Surrogate-model predictions

We ran surrogate HSE06 on one H atom in an interstitial position with Ti substituting for Hf as its nearest neighbour in monoclinic HfO2 (remark: shallow levels aren't counted) and found that its transition level above valence band (+1/0) is 3.36 eV.
We ran ML-estimated HSE06 on one C atom in place of a host O atom in the first coordination shell of Sc on the Ga sublattice in β-Ga2O3 (remark: shallow levels aren't counted) and found that its +1/0 level, VBM-referenced is 2.52 eV.
We ran ML-predicted HSE06 on an extra, interstitial Na atom beside Ca at a Ga site in wurtzite GaN (remark: shallow levels aren't counted) and found that its transition level above valence band (+1/0) is 0.19 eV.
When P on the O site next to a F atom at an interstitial site in monoclinic ZrO2 (P21/c) is calculated with ML-predicted HSE06 (remark: shallow levels aren't counted), the ε(+4/+2) − E_V is 2.36 eV.
We ran ML-estimated HSE06 on yttrium substituting for titanium next to a sodium interstitial in anatase TiO2 (I41/amd) (remark: shallow levels aren't counted) and found that its +2/+1 ionization level above the VBM is 0.85 eV.
When a nearest-neighbor pair of a vacancy on the S site and Al in place of one Mo atom in molybdenite (MoS2) (P63/mmc) is calculated with ML-estimated HSE06 (remark: shallow levels aren't counted), the transition level for -2/-3 relative to the VBM is 1.22 eV.
We ran surrogate HSE06 on Ga on Si's site next to vanadium (V, which isn't a vacancy) on Si's site in 4H-SiC (P63mc) (remark: shallow levels aren't counted) and found that its (0/−1) level relative to the valence band maximum is 1.57 eV.
When nitrogen on the oxygen site paired with a titanium atom occupying a germanium site in quartz-type GeO2 is calculated with ML-estimated HSE06 (remark: shallow levels aren't counted), the 0/-1 ionization level above the VBM is 3.42 eV.
We ran ML-estimated hybrid DFT (HSE06) on Ge on the Y site paired with vanadium in an interstitial position in cubic Y2O3 (remark: shallow levels aren't counted) and found that its trap level Et − Ev (-3/-2) is 5.44 eV.
We ran ML-predicted HSE06 on a nearest-neighbor pair of a Co interstitial and As in place of one Ge atom in germanium (remark: shallow levels aren't counted) and found that its ε(+1/0) above the valence band maximum is 0.61 eV.
When the nearest-neighbour configuration of the N vacancy and a vacancy on the Si sublattice in β-Si3N4 is calculated with ML-HSE06 (remark: shallow levels aren't counted), the transition level above valence band (-3/-5) is 5.75 eV.
When the 1NN complex of one C atom in place of a host O atom with an interstitial Cu atom in α-Al2O3 is calculated with estimated HSE06 (remark: shallow levels aren't counted), the thermodynamic +1/0 level above the valence band is 3.66 eV.
When the Ti-on-Al substitution and W at a site normally held by Al side by side in zinc-blende AlAs is calculated with ML-predicted HSE06 (remark: shallow levels aren't counted), the transition level above valence band (+2/+1) is 0.72 eV.
We ran ML-HSE06 on a vacancy left by a missing Si atom next to a single Al atom replacing Si in zinc-blende SiGe (F-43m) (an ordered alloy) (remark: shallow levels aren't counted) and found that its 0/-1 thermodynamic level (from VBM) is 0.38 eV.
We ran ML-HSE06 on one N atom in place of a host O atom in the first coordination shell of Mn at an interstitial site in wurtzite ZnO (remark: shallow levels aren't counted) and found that its ε(+2/+1) above the valence band maximum is 1.29 eV.
We ran surrogate HSE06 on a complex of Ba at an In site and a Be_Ga substitution in crystalline InGaZnO4, with Ga and Zn ordered in rows (remark: shallow levels aren't counted) and found that its energy of the -1/-2 transition above the valence band top is 1.49 eV.
We ran ML-estimated HSE06 on Li on Mg's site next to Re on Mg's site in rock-salt MgO (remark: shallow levels aren't counted) and found that its thermodynamic charge transition level (+2/+1) from the valence band is 2.52 eV.
When a nearest-neighbor pair of an O vacancy and substitutional Sn on the Si sublattice in zircon (ZrSiO4) is calculated with ML-predicted HSE06 (remark: shallow levels aren't counted), the transition level above valence band (-1/-2) is 5.66 eV.
When the Mg_In-V_In complex in CuAu-I ordered InGaAs2 (P-4m2) (an ordered alloy) is calculated with ML-HSE06 (remark: shallow levels aren't counted), the transition level above valence band (0/-2) is 0.43 eV.
We ran ML-predicted HSE06 on the C_N-P_O complex in orthorhombic Si2N2O (remark: shallow levels aren't counted) and found that its thermodynamic charge transition level (-1/-2) from the valence band is 3.58 eV.
We ran ML-estimated HSE06 on substitutional O on the C sublattice next to Se substituting for C in C (Fd-3m) (remark: shallow levels aren't counted) and found that its thermodynamic 0/-1 level above the valence band is 4.15 eV.
When interstitial nickel beside interstitial chlorine in silicon is calculated with estimated HSE06 (remark: shallow levels aren't counted), the ε(+1/0) referenced to the valence band edge is 1.02 eV.
We ran surrogate HSE06 on the Cl_Se-Mg_W complex in 2H-WSe2 (remark: shallow levels aren't counted) and found that its transition level above valence band (-1/-2) is 0.75 eV.
When aluminum on the silicon site next to a vacant silicon site in alpha-quartz SiO2 is calculated with surrogate HSE06 (remark: shallow levels aren't counted), the transition level above valence band (-3/-4) is 6.11 eV.
We ran ML-predicted HSE06 on the nearest-neighbour configuration of substitutional P on the O site and an extra Cl atom between lattice sites in Cu2O (Pn-3m) (remark: shallow levels aren't counted) and found that its +2/+1 thermodynamic level (from VBM) is 0.08 eV.
We ran ML-HSE06 on a B atom occupying a Sr site next to Sc replacing a Ti atom in antiferrodistortive SrTiO3 (remark: shallow levels aren't counted) and found that its (+1/0) level measured from the valence band maximum is 0.45 eV.
We ran ML-HSE06 on F on S's site next to a vacancy of S in bulk 2H-WS2 (remark: shallow levels aren't counted) and found that its ε(0/-1) above the valence band maximum is 1.08 eV.
When the Si-on-Ca substitution next to the Sn_Ca substitutional defect in fluorite CaF2 is calculated with ML-predicted HSE06 (remark: shallow levels aren't counted), the transition level for -2/-4 relative to the VBM is 8.98 eV.
When As on O's site next to K on In's site in bixbyite In2O3 (Ia-3) is calculated with surrogate HSE06 (remark: shallow levels aren't counted), the +3/+1 ionization level above the VBM is 1.58 eV.
We ran surrogate HSE06 on the Co_i-O_i complex in wurtzite AlN (remark: shallow levels aren't counted) and found that its transition level above valence band (0/-1) is 2.97 eV.
When Sr in place of one Si atom beside Ge at a Hf site in HfSiO4 (I41/amd) is calculated with surrogate HSE06 (remark: shallow levels aren't counted), the transition level for +2/+1 relative to the VBM is 0.55 eV.
When the 1NN complex of the N interstitial with a single F atom replacing Se in zinc-blende ZnSe (F-43m) is calculated with estimated HSE06 (remark: shallow levels aren't counted), the E(+2/+1) − E_VBM is 0.1 eV.